# Approximate values from a learned model for possibly hypothetical materials (not simulated directly)

ML-r²SCAN gives YHfPd₂(101̄1) surface [No. 166] a specific surface energy of 1.50 J m⁻².